# ML estimates for possibly hypothetical materials (not simulated directly)

compound	symmetry	system	functional	remark	result
RbMnGeC4N3	F-43m	Ge migration by the interstitial mechanism, charge: 3, path: the easiest	ML-HSE06 on a learned potential's paths	-	activation energy for migration 0.57 eV
Fe	Fm-3m	dilute Ge solute	ML-r²SCAN	-	heat of solution ΔH_sol from the pure element -0.33 eV
glassy 39.9In₂O₃·44.8SiO₂·15.4WO₃	-	-	ML-r2SCAN+rVV10	a learned potential made the glass	Young's modulus E 83 GPa
AgRb₃S₂	R3̄c	silver self-interstitial, under the most favorable growth conditions for the defect	ML-r2SCAN+rVV10 with HSE06 band edges	further charges may be stable	formation energy for EF in the middle of the band gap 1.32 eV
ordered ZnSe₀.₅S₀.₅	P4̄m2	-	ML-HSE06	-	electronic dielectric constant 5.63
Zr₄Sc₂Tl₃N₄	P6̄m2	-	ML-r²SCAN	-	formation energy per atom -1.33 eV/atom
Cu host with Fe solute at T = 700 K	-	-	ML-r²SCAN	-	grain-boundary segregation free energy ΔG_seg -0.14 eV
LaIn2SiNi3Mo2	P-31m	-	ML-r2SCAN+rVV10	-	estimated band gap Eg 0.00 eV
Al₂MnMgO₆	Pna2₁	-	ML-HSE06	-	estimated band gap Eg 3.94 eV
Tl₄AcRb₅I₁₂	R3m	-	ML-r2SCAN+rVV10	-	estimated band gap Eg 3.46 eV
MoV₄B₄(100) surface	I4/m	-	ML-PBEsol	-	electron work function 4.03 eV
cubic CdSe(110) on top of TiO₂(100) [P4₂/mnm], lattice match 3	-	-	ML-r2SCAN+rVV10 with HSE06 band edges	-	VBO (CdSe relative to TiO₂) 2.06 eV
In₁₅Zn₃Al₆Mg₂Ba₁₈	R3̄m	-	ML-r²SCAN	-	estimated band gap Eg 0.00 eV
Fe₂Ni₃Sr₃O₁₂	Ia3̄d	-	ML-r2SCAN+U	-	bulk modulus B 134 GPa
O₁₂H₁₀ClCuP₆	P1̄	-	ML-r2SCAN+rVV10	-	shear modulus of elasticity 8.0 GPa
V₂O₅	P1̄	-	ML-r²SCAN	without LO-TO splitting	maximum zone-center phonon frequency (no LO-TO splitting) 1055 cm⁻¹
glassy 28.5La₂O₃·45.3SiO₂·17.5Ta₂O₅·8.8TiO₂	-	-	an ML model of a learned potential	-	ρ 5.45 g/cm3
Ag₂Ca₂SrGe₂	R3̄m	-	ML-r²SCAN	-	bulk modulus B 45.1 GPa
Y2UCdBiO10	C2/m	-	ML-r2SCAN and HSE06	-	electronic dielectric constant 4.56
Ag₃In₂Hf₂Li₃O₁₀	P1	-	ML-r2SCAN+U	without LO-TO splitting	maximum zone-center phonon frequency (no LO-TO splitting) 687 cm⁻¹
glassy Ge₂₇Te₂₃Se₅₀	-	-	ML-r2SCAN+rVV10	a learned potential made the glass	per-atom formation energy -0.10 eV/atom
glassy 60GeO₂·30BaO·10SiO₂	-	-	ML-r2SCAN+rVV10	a learned potential made the glass	ρ 4.49 g/cm3
orthorhombic Ca₃VN₃(010) on top of rhombohedral NiTiO₃(0001)	-	-	ML-r2SCAN+rVV10 with HSE06 band edges	-	VBO (Ca₃VN₃ relative to NiTiO₃) 2.67 eV
CuMg₄Sc	Cmmm	-	ML-r²SCAN	-	room-temperature resistivity 16.0 μΩ-cm